Machine-learning estimates, not calculations

crystal  theory  remark  work of separation [J/m²]
SiTe2(0001)/CdO(100) interface  ML-predicted r2SCAN+rVV10  this method failed a lab check: work of separation  0.53
I-42m Cu2HgGeS4(110) on P21/m HfSe3(10-1)  ML-predicted r2SCAN+rVV10  -  0.42
BaSiO3(001)/AgGaTe2(110) interface  ML-predicted r2SCAN+rVV10  -  0.42